{"compound": "K3B5O8(OH)2", "space_group": "C2", "system": "(11-1) surface", "method": "ML-DFT (r2SCAN)", "surface energy γ [J/m²]": 0.48}
{"compound": "Zr2Sc4C3N2", "space_group": "Pm-3m", "system": "(210) surface", "method": "ML-DFT (r2SCAN)", "electron work function [eV]": 2.92}
{"compound": "Bi2OS2", "space_group": "Cmc2_1, No. 36", "system": "(1 5 0) surface plane, from the bulk band edges", "method": "ML-hybrid DFT (HSE06)", "E_vac − E_VBM [eV]": 5.33}
{"compound": "Sb", "space_group": "R-3m", "system": "dilute As solute", "method": "ML-r2SCAN+rVV10", "solution energy E_sol (elemental solute reference) [eV]": 0.11}
{"compound": "Cmcm TiSi2(001) on P42/nmc ZrO2(001), fit 2", "method": "ML-r2SCAN+rVV10", "remark": "this method failed a lab check", "work of separation [J/m²]": 1.33}
{"compound": "MgB2/Si(110) Schottky junction", "method": "ML-r2SCAN with HSE06 band edges", "remark": "this method failed a lab check", "n-type Schottky barrier height [eV]": 0.55}
{"compound": "Mg2Pd6P", "space_group": "Immm, No. 71", "system": "(0 3 1) surface plane", "method": "ML-DFT (r2SCAN)", "surface energy γ [J/m²]": 1.34}
{"compound": "SrMgIn2Ga2", "space_group": "P-3m1, No. 164", "method": "ML-DFT (r2SCAN)", "unscreened plasma frequency [eV]": 5.77}
{"compound": "Sr2CaGa2Ge2", "space_group": "Immm, No. 71", "method": "ML-DFT (r2SCAN)", "enthalpy of formation [eV atom⁻¹]": -0.68}
{"compound": "C14H8N2", "space_group": "P2_1/c, No. 14", "system": "(0 1 0) surface plane", "method": "ML-RPBE", "hydrogen adsorption energy calculated with the RPBE functional [eV]": 0.60}
{"compound": "gallium titanium oxide glass (Ti/(Ga+Ti) = 0.21)", "method": "ML-DFT (r2SCAN)", "remark": "a learned potential made the glass", "ΔEf [eV atom⁻¹]": -2.43}
{"compound": "Zn8Sb2P2I3Cl", "space_group": "I-42m", "method": "ML-r2SCAN+rVV10", "incompressibility [GPa]": 42.4}
{"compound": "K2CuAsSe2S2", "space_group": "C2, No. 5", "method": "ML-DFT (r2SCAN)", "incompressibility [GPa]": 20.7}
{"compound": "Si3Ge(110) [diamond structure (100)] covered by RuAl(100)", "method": "ML-r2SCAN+rVV10 with HSE06 band edges", "remark": "this method failed a lab check", "n-type Schottky barrier height [eV]": 0.39}
{"compound": "ScInSe2", "space_group": "R3m, No. 160", "system": "Mg dopant on a Sc site (MgSc)", "method": "ML-hybrid DFT (HSE06)", "remark": "further charges may be stable", "(+/0) CTL above the VBM [eV]": 0.01}
{"compound": "amorphous Si47Al34Ta19 oxide", "method": "ML-r2SCAN+rVV10", "remark": "a learned potential made the glass", "modulus of elasticity in tension [GPa]": 78}
{"compound": "ZrSn3Pb4O12", "space_group": "Cmc2_1, No. 36", "system": "300 K", "method": "ML-r2SCAN+U", "isotopically pure lattice thermal conductivity [W/m·K]": 1.64}
{"compound": "Si0.0625Ge0.9375/Si0.375Ge0.625 on Si0.03125Ge0.96875(001)", "method": "ML-HSE06+SOC", "remark": "this method failed a lab check", "hole barrier from Si0.0625Ge0.9375 into Si0.375Ge0.625 [eV]": 0.18}
{"compound": "Na2LiAu3", "space_group": "P6_3/mmc, No. 194", "system": "(10-10) surface plane", "method": "ML-DFT (r2SCAN)", "surface energy γ [J/m²]": 0.59}
{"compound": "RbTaNb2O8", "space_group": "Cmc2_1, No. 36", "method": "ML-DFT (r2SCAN)", "ε_elec from r2SCAN": 4.31}
{"compound": "CaRhGe3", "space_group": "I4mm, No. 107", "method": "ML-DFT (r2SCAN)", "estimated energy band gap [eV]": 0.00}
{"compound": "LaYPa14O38", "space_group": "P-1", "system": "temperature: 300", "method": "ML-DFT (r2SCAN)", "lattice contribution to the thermal conductivity at 300 K (directional average, single isotope per element, r2SCAN + BTE) [W/m·K]": 4.2}
{"compound": "LiTlO2", "space_group": "R-3m, No. 166", "system": "(10-11) surface plane, from the bulk band edges", "method": "ML-hybrid DFT (HSE06)", "E_vac − E_VBM [eV]": 6.66}
{"compound": "La3Nb2N5S2", "space_group": "I4/mmm, No. 139", "method": "ML-hybrid DFT (HSE06)", "estimated energy band gap [eV]": 0.66}
{"compound": "LaPr4GaH4", "space_group": "P-3m1, No. 164", "method": "ML-DFT (r2SCAN)", "enthalpy of formation [eV atom⁻¹]": -0.50}
{"compound": "InAl2N3", "space_group": "Cc, No. 9", "system": "(0 1 0) surface plane", "method": "ML-DFT (r2SCAN)", "E_vac − E_VBM [eV]": 5.52}
{"compound": "Ba2Cd6AgSbCl22", "space_group": "P-1, No. 2", "method": "ML-r2SCAN+rVV10", "electron band mass [m₀]": 3.1}
{"compound": "Sr2La3PaN6", "space_group": "C2/m, No. 12", "method": "ML-DFT (r2SCAN)", "ε_elec from r2SCAN": 7.95}
{"compound": "crystalline W3TiN4 on amorphous HfSiO4", "method": "ML-DFT (r2SCAN)", "remark": "a learned potential made the glass", "W_sep (unrelaxed) [J/m²]": 0.93}
{"compound": "SrCu2Pt6O12", "space_group": "P2_1/m, No. 11", "method": "ML-r2SCAN+U", "electron band mass [m₀]": 2.56}
{"compound": "LaIr5/In2AsP(001) Schottky junction", "method": "ML-r2SCAN with HSE06 band edges", "remark": "this method failed a lab check", "n-type Schottky barrier height [eV]": -0.20}
{"compound": "Sn–Se–S glass (7 at.% Sn, 11 at.% Se and 82 at.% S)", "method": "ML-r2SCAN+rVV10", "remark": "a learned potential made the glass", "energy of formation [eV atom⁻¹]": 0.03}